According to ML-r2SCAN+rVV10 with HSE06 band edges, orthorhombic CaB2O4(101) on top of tetragonal AlInP2(100) [zincblende (110)] has a valence offset (film less substrate) of -3.31 eV.
According to ML-r2SCAN+rVV10 with HSE06 band edges, orthorhombic BaI2(100) on top of rhombohedral Ca2Pt3O8(0001) has a valence offset (film less substrate) of -1.57 eV.
According to ML-r2SCAN+rVV10 with HSE06 band edges, hexagonal BN(0001) on top of stannite Ag2ZnSnS4(001) has a valence offset (film less substrate) of -1.67 eV.
At the ML-r2SCAN+rVV10 with HSE06 band edges level, trigonal SiO2(10-10) on top of rhombohedral Ba2BiSbO6(01-12) shows a valence offset (film less substrate) of -3.37 eV.
At the ML-r2SCAN+rVV10 with HSE06 band edges level, R-3 CrI3(0001) on Fm-3m Rb2Se(111) shows a valence offset (film less substrate) of -0.84 eV.
According to ML-r2SCAN+rVV10 with HSE06 band edges, rhombohedral Al6Ge5(10-11) on top of orthorhombic CaTiO3(100) has a valence offset (film less substrate) of 3.53 eV.
According to ML-r2SCAN+rVV10 with HSE06 band edges, rock-salt LiF(100) on top of α-CdP2(100) has a valence offset (film less substrate) of -5.17 eV.
At the ML-r2SCAN+rVV10 with HSE06 band edges level, Fm-3m KBr(100) on Fm-3m Rb2O(110) shows a valence offset (film less substrate) of -3.09 eV.
At the ML-r2SCAN+rVV10 with HSE06 band edges level, P63/mmc BN(0001) on P-3m1 Mg3Nb6O11(0001) shows a valence offset (film less substrate) of -3.75 eV.
At the ML-r2SCAN+rVV10 with HSE06 band edges level, monoclinic ZrS3(001) on top of cubic YN(100) shows a valence offset (film less substrate) of -1.35 eV.
According to ML-r2SCAN+rVV10 with HSE06 band edges, tetragonal AlInAs2(100) [zincblende (110)] on top of tetragonal SmSF(001) (remark: 4f levels left out) has a valence offset (film less substrate) of 1.92 eV.
At the ML-r2SCAN+rVV10 with HSE06 band edges level, cubic InAs(110) on top of SnSe(010) [Cmcm] shows a valence offset (film less substrate) of -0.33 eV.
At the ML-r2SCAN+rVV10 with HSE06 band edges level, cubic Ar(111) on top of orthorhombic Ta3N5(001) shows a valence offset (film less substrate) of -6.13 eV.
At the ML-r2SCAN+rVV10 with HSE06 band edges level, anti-bixbyite Mg3P2(110) on top of hexagonal ZnO(11-20) shows a valence offset (film less substrate) of 1.59 eV.
According to ML-r2SCAN+rVV10 with HSE06 band edges, rhombohedral Cs2O(0001) on top of 4H SiC(10-10) has a valence offset (film less substrate) of 1.46 eV.
According to ML-r2SCAN+rVV10 with HSE06 band edges, R-3m CdCN2(11-20) on Pbam PbZrO3(100) has a valence offset (film less substrate) of -0.02 eV.
According to ML-r2SCAN+rVV10 with HSE06 band edges, trigonal CaI2(0001) on top of orthorhombic Ag2BaSnS4(001) has a valence offset (film less substrate) of -1.82 eV.
According to ML-r2SCAN+rVV10 with HSE06 band edges, matlockite-type PbBrF(001) on top of monoclinic BiVO4(11-1), coincidence cell 2 has a valence offset (film less substrate) of -1.01 eV.
At the ML-r2SCAN+rVV10 with HSE06 band edges level, cubic SiC2N4(111) on top of hexagonal GaN(11-20) shows a valence offset (film less substrate) of -0.60 eV.
According to ML-r2SCAN+rVV10 with HSE06 band edges, X1-La2SiO5(010) on top of trigonal SiO2(10-10) has a valence offset (film less substrate) of 1.73 eV.
According to ML-r2SCAN+rVV10 with HSE06 band edges, α-Li3N(10-10) on top of trigonal Te(10-10) has a valence offset (film less substrate) of -0.42 eV.
At the ML-r2SCAN+rVV10 with HSE06 band edges level, orthorhombic AlInN2(010) [wurtzite (10-10)] on top of trigonal CdAs2O6(10-10) shows a valence offset (film less substrate) of 2.20 eV.
According to ML-r2SCAN+rVV10 with HSE06 band edges, cubic AlP(100) on top of cubic Ge(100), coincidence cell 2 has a valence offset (film less substrate) of -1.73 eV.
At the ML-r2SCAN+rVV10 with HSE06 band edges level, cubic GaAs(110) on top of cubic CdSe(110) shows a valence offset (film less substrate) of 1.02 eV.